crystal, symmetry, system, theory, result
Bi15Mg32AsO72, P3, -, ML-r2SCAN, direction-averaged phonon thermal conductivity of the isotopically pure crystal at 300 K from the Boltzmann transport equation with r2SCAN 5.1 W m⁻¹ K⁻¹
elemental ruthenium, Im-3m, isolated Nb solute atom, ML-r2SCAN, enthalpy of solution from the pure element -1.03 eV
IrGa, P-62m, (20-21) surface, ML-r2SCAN, E_vac − E_F 4.83 eV
monocalcium silicate, Pnma, -, ML-r2SCAN, direction-averaged phonon thermal conductivity of the isotopically pure crystal at 300 K from the Boltzmann transport equation with r2SCAN 11.5 W m⁻¹ K⁻¹